At the ML-r²SCAN with HSE06 band edges level, Au3Zn on GaP(001) (remark: this method failed a lab check) shows an n-SBH of 1.4 eV.
At the ML-r²SCAN with HSE06 band edges level, PtSi on 4H-SiC(000-1) (remark: this method failed a lab check) shows an n-SBH of 1.4 eV.